# Approximate values from a learned model for materials that may not exist (not first-principles results)

With ML-r²SCAN, we obtain for PtPdFe5Ga5Ca2 (P-6m2, No. 187) a bulk modulus B0 of 99 GPa.
Calculations on GaPd6Sb2 (P-62m, No. 189) with ML-r²SCAN yield a plasma frequency of 4.3 eV.
With ML-r²SCAN, we obtain for Ni3W on amorphous ZrO2 (remark: a learned potential made the glass) a work of separation W_sep without relaxation of 2.1 J/m^2.
Calculations on BeMgO2 (Pmn21, No. 31) (300 K) with ML-r²SCAN yield a monoisotopic lattice thermal conductivity of 32 W/m·K.
With ML-r²SCAN+rVV10, we obtain for a (0001) slab of ZnAuBa2 (R3m, No. 160) a surface formation energy of 0.3 J/m^2.
Calculations on amorphous Si49Ta33Al18 oxide with an ML model of a learned potential yield a dens. of 3.9 g/cm^3.
With ML-r²SCAN, we obtain for a single manganese impurity atom in platinum an enthalpy of solution from the pure element of -2.2 eV.
Calculations on Al2Y2SrGe2Te3 (R3m, No. 160) with ML-r²SCAN yield a bulk modulus B0 of 39 GPa.
With ML-r²SCAN+rVV10, we obtain for RhNaK2Cl6 (P-3m1, No. 164) a predicted band-gap energy of 2.0 eV.
With an ML model of a dielectric-dependent hybrid+SOC, we obtain for K0.5Na0.5NbO3/NaSbO3 on LaGaO3(001) (remark: this method failed a lab check) a valence band step from NaSbO3 to K0.5Na0.5NbO3 of 0.8 eV.
Calculations on TiRu6Al (P4/mmm) with ML-r²SCAN yield a bulk modulus B0 of 258 GPa.
Calculations on a (100) slab of BiSr7O8 (Fm-3m, No. 225) with ML-r²SCAN+rVV10 yield a surface formation energy of 0.6 J/m^2.
With ML-HSE, we obtain for a (110) slab of TaCu2LiS4 (P-42m, No. 111) (from the bulk band edges) an ionisation energy of 5.4 eV.
Calculations on Ti on Ag's site in Ag4TiS4 (I-42m) with ML-HSE (remark: further charges may be stable) yield a trap level Et − Ev (0/-1) of 2.1 eV.
Calculations on α-Ga2O3(0001) covered by copper diselenide with ML-r²SCAN with HSE06 band edges (remark: this method failed a lab check) yield an n-type SBH of 2.4 eV.
With ML-r²SCAN, we obtain for LaSmSiO5 (P212121) (remark: 4f levels left out) a predicted band-gap energy of 5.2 eV.